# Machine-learning estimates for materials that may not exist

Compound, Space group, Theory, Pugh's ratio B/G
Ba2IrCuTl4, Amm2, ML-r2SCAN, 2.62
Na2CaPdF8, C2/c, ML-r2SCAN, 2.18
ordered ScPt2Ge0.5Sn0.5, Amm2, ML-r2SCAN, 2.84
Y2RhGa8, P4/mmm, ML-r2SCAN, 1.74